crystal; space group; functional; result
FeHo₃B₇; #63; ML-r²SCAN; orientation-averaged linear expansion coefficient α(300 K) 6.9 ppm/°C
InNi₄La₂Si₃; #115; ML-r²SCAN; orientation-averaged linear expansion coefficient α(300 K) 11.8 ppm/°C
TaScN₂; #160; ML-r²SCAN, quasi-harmonic to first order; direction-averaged linear expansion coefficient α_L(300 K) computed with the r2SCAN functional 5.3 ppm/°C
AlCu₂TeSe₂; #36; ML-r²SCAN, quasi-harmonic to first order; direction-averaged linear expansion coefficient α_L(300 K) computed with the r2SCAN functional 8.7 ppm/°C